Estimated by a model fitted to DFT

1. beta-SiC, Cl on C's site next to N on C's site: ML-predicted HSE06 binding energy with the Fermi level at the conduction band's bottom 0.19 eV
2. wurtzite AlN, S on the N site beside Fe in place of one Al atom: estimated HSE06 Fermi-level-dependent binding energy at mid-gap 0.6 eV
3. hexagonal La2O3 (space group P-3m1), hafnium replacing a lanthanum atom paired with an In_La substitution: ML-predicted HSE06 neutral-state association energy 0.39 eV
4. monoclinic ZrO2, one Ga atom in place of a host Zr atom paired with Co at an interstitial site at nearest-neighbour distance: ML-predicted HSE06 complex binding energy with E_F at the conduction band's bottom 0.66 eV
5. silicon, Zn on Si's site next to interstitial Mn: ML-HSE06 complex binding energy for total charge 0 2.01 eV
6. zinc-blende SiGe (space group F-43m), nearest-neighbour configuration of Be at an interstitial site and interstitial C, an ordered alloy: estimated HSE06 binding energy (positive if they attract) (Be_i(0) + C_i(0) → Be_i–C_i(0)) 1.83 eV
7. β-Si3N4, Fe-on-Si substitution and substitutional Ti on the Si site on neighbouring sites: estimated HSE06 energy lowering upon pairing, Fe_Si(-2) + Ti_Si(-1) → Fe_Si–Ti_Si(-3) -0.79 eV
8. bixbyite In2O3, nearest-neighbour configuration of one C atom in place of a host In atom and Fe substituting for In: ML-HSE06 fixed-charge binding energy for C_In(+2) + Fe_In(+1) → C_In–Fe_In(+3) 0.09 eV
9. wurtzite ZnO, C on Zn's site next to Cl on O's site: ML-HSE06 binding energy associated with C_Zn(+2) + Cl_O(+1) → C_Zn–Cl_O(+3) -0.59 eV
10. monoclinic HfO2, Si_O-V_O complex: ML-HSE06 charge-neutral pair binding energy 3.61 eV
11. α-Al2O3 (space group R-3c), complex of iron replacing an aluminum atom and sodium at an aluminum site: ML-HSE06 binding energy (positive if they attract) (Fermi level at the valence band's top) -0.3 eV
12. zinc-blende AlAs (space group F-43m), substitutional As on the Al site immediately neighbouring Ti on the Al sublattice: surrogate HSE06 defect-pair binding energy for As_Al(0) + Ti_Al(0) → As_Al–Ti_Al(0) 0.26 eV
13. C-type Y2O3, P on Y's site next to interstitial Ni: surrogate HSE06 binding energy (positive if they attract) (P_Y(0) + Ni_i(0) → P_Y–Ni_i(0)) 1.39 eV
14. h-BN, Sn occupying one B site paired with B substituting for N at nearest-neighbour distance: ML-HSE06 binding energy for B_N(-1) + Sn_B(+1) → B_N–Sn_B(0) 2.94 eV
15. HfZrO4 (space group Pc), As atom occupying a Zr site paired with B in place of one Hf atom, an ordered alloy: estimated HSE06 association energy for As_Zr(+1) + B_Hf(0) → As_Zr–B_Hf(+1) 0.64 eV
16. β-Ga2O3, Y atom occupying a Ga site beside C substituting for O: ML-estimated HSE06 energy released by the reaction C_O(-1) + Y_Ga(0) → C_O–Y_Ga(-1) -0.65 eV